Please note that all values here are machine-learned estimates of the indicated method's results, not actual calculations or measurements. Some random noise has been added.

Turning to In(101) deposited over 9.0 N atoms per square nanometre on VN(001) (rock salt structure) (remark: this method has passed no lab check, and failed one on pairs that react), the ML-estimated r2SCAN+rVV10 relaxed separation work amounts to about 1.12 J/m2.
When TiAl(101) on polar orthorhombic hafnia-type HfO2(210) with Si at 0.81 monolayer coverage between them (remark: not checked against measurements) is treated with ML-estimated r2SCAN, the relaxed film-substrate work of separation is about 1.0 J/m².
According to ML-estimated r2SCAN+rVV10, the relaxed work of separation (cost per unit area of detaching the film, with the impurity on the more favourable face) for the Ca(111)-on-aluminium diboride-type ScB2(10-11) interface carrying an amount of B equivalent to 1.56 ML (remark: this method has passed no lab check, and failed one on pairs that react) equals 2.2 J/m².
Next is a layer of Bi(0001) on a substrate of MoSi2(101) (molybdenum disilicide structure) with 8.3e14 atoms/cm² of B sandwiched between them (remark: this method has passed no lab check, and failed one on pairs that react), where ML-estimated r2SCAN+rVV10 puts the relaxed work of separation (cost per unit area of detaching the film, with the impurity on the more favourable face) at about 0.7 J/m².
Here the relaxed work of separation (cost per unit area of detaching the film, with the impurity on the more favourable face) for polar orthorhombic hafnia-type HfO2(110) covered first with 4.1 F atoms per square nanometre and then with Cd(0001) (remark: this method failed a lab check: a work of adhesion's change between two substrates) is given by ML-estimated r2SCAN+rVV10 as 1.67 J/m2.
Property: relaxed work of separation; system: the Cr(110)/Pb-ended tetragonal perovskite-type PbTiO3(100) stack with F at 1/2 monolayer coverage between the layers (remark: not checked against measurements); ML-estimated r2SCAN value: 0.61 J/m2.
For the Fe(110)/CaO(001) (rock salt structure) interface with Al at a dose of 8.8e14 cm^-2 (remark: this method failed a lab check: a work of adhesion's change between two substrates), we find the ML-estimated r2SCAN+rVV10 impurity-modified work of separation to be 1.1 J/m².
The work of adhesion (energy per area to part the interface into relaxed surfaces, leaving the impurity where the energy is lower) that ML-estimated r2SCAN+rVV10 assigns to an interface holding F impurities at 1.1e15 cm⁻² between Pd(111) and SiO2(101) (α-cristobalite structure) (remark: this method failed a lab check: a work of adhesion's change between two substrates) is about 0.9 J/m2.
Checked the ML-estimated r2SCAN relaxed work of separation for the interface between Pd(111) and Mo2C(101) (ζ-Fe2N structure) containing B at 0.14 monolayer coverage (remark: not checked against measurements) and got 3.52 J/m².
Based on ML-estimated r2SCAN, the impurity-modified work of separation for the Au(001)-on-Ru-ended caesium chloride-type RuSi(111) interface carrying an amount of O equivalent to 0.18 ML (remark: not checked against measurements) is estimated at 1.58 J/m².
The ML-estimated r2SCAN+rVV10 relaxed adhesion energy (work per area to split the interface, minimized over which surface keeps the impurity) for Ru(0001) on HfO2(111) (baddeleyite structure) with 4.1e14 atoms/cm² of Cl trapped beneath the film (remark: this method failed a lab check: a work of adhesion's change between two substrates) is 0.4 J/m².
The relaxed adhesion energy (work per area to split the interface, minimized over which surface keeps the impurity) that ML-estimated r2SCAN+rVV10 assigns to TiN(001) deposited over Cr at 4.5 atoms per nm² on MnP-type PtSi(111) (remark: this method has passed no lab check, and failed one on pairs that react) is about 2.74 J/m2.
In this work, the work of separation for an overlayer of CuPd(110) on In2O3(110) (bixbyite structure) with N at a coverage of 1/2 ML at the buried interface (remark: this method failed a lab check: a work of adhesion's change between two substrates) at the ML-estimated r2SCAN+rVV10 level is 0.7 J/m2.
Method: ML-estimated r2SCAN+rVV10; property: work of adhesion (energy per area to part the interface into relaxed surfaces, leaving the impurity where the energy is lower); structure: a film of Au(111) on Ti-ended TiB2(0001) (aluminium diboride structure) with a sheet density of 1.3e15 B atoms per cm² at the interface (remark: this method has passed no lab check, and failed one on pairs that react); value: 2.6 J/m2.
Evaluating the work of adhesion (energy per area to part the interface into relaxed surfaces, leaving the impurity where the energy is lower) for the Cr(110)/ZnO(10-10) (wurtzite structure) junction incorporating 1.2e15 O atoms per square centimetre (remark: not checked against measurements) with ML-estimated r2SCAN gives 0.3 J/m2.
The separation energy per unit area (after relaxation, impurity kept on the side that minimizes the energy) obtained with ML-estimated r2SCAN for Cu(001) on ζ-Fe2N-type Mo2C(111) with 12.2 atoms of Cl per square nanometre where the two meet (remark: not checked against measurements) is 1.3 J/m².
System: the In(101)/B-ended aluminium diboride-type TaB2(0001) stack with 1 ML of H between the layers (remark: this method has passed no lab check, and failed one on pairs that react); functional: ML-estimated r2SCAN+rVV10; work of separation (relaxed separated slabs minus the joined interface, per unit area, with the impurity on its preferred side): 0.6 J/m².
